Machine-learning estimates, not calculations

ML-estimated HSE06 predicts that a boron atom occupying a zinc lattice site paired with nitrogen in an interstitial position in zinc-blende ZnTe (remark: shallow levels aren't counted) has a (+/0) thermodynamic transition level above the valence band edge of 0.05 eV.
ML-predicted HSE06 gives a silicon atom occupying an oxygen lattice site paired with an yttrium atom occupying an aluminum lattice site in θ-alumina (remark: shallow levels aren't counted) a (0/-) thermodynamic transition level above the valence band edge of 4.11 eV.
surrogate HSE06 gives a silver atom occupying a carbon lattice site paired with manganese in an interstitial position in 4H-silicon carbide (space group P63mc, no. 186) (remark: shallow levels aren't counted) a (0/-) thermodynamic transition level above the valence band edge of 2.17 eV.
estimated HSE06 gives a substitutional boron impurity paired with a substitutional oxygen impurity in alpha-germanium (remark: shallow levels aren't counted) a (0/-) thermodynamic transition level above the valence band edge of 0.59 eV.
ML-HSE06 gives a fluorine atom occupying an oxygen lattice site paired with a sodium atom occupying a hafnium lattice site in ordered Hf0.5Zr0.5O2 (space group Pc, no. 7) (alloy in an ordered configuration) (remark: shallow levels aren't counted) a (+/0) thermodynamic transition level above the valence band edge of 0.84 eV.
ML-estimated HSE06 predicts that a silicon atom occupying an yttrium lattice site paired with a zinc atom occupying an yttrium lattice site in cubic yttrium oxide (remark: shallow levels aren't counted) has a (0/2-) thermodynamic transition level above the valence band edge of 4.84 eV.
ML-estimated HSE06 predicts that Ba on Zr's site next to Cl on O's site in monoclinic ZrO2 (space group P21/c) (remark: shallow levels aren't counted) has a (+/-) thermodynamic transition level above the valence band edge of 1.47 eV.
ML-HSE06 gives an indium atom occupying a silicon lattice site paired with a sulfur atom occupying a nitrogen lattice site in Si2N2O (disilicon dinitride oxide) (space group Cmc21, no. 36) (remark: shallow levels aren't counted) a (0/2-) thermodynamic transition level above the valence band edge of 5.6 eV.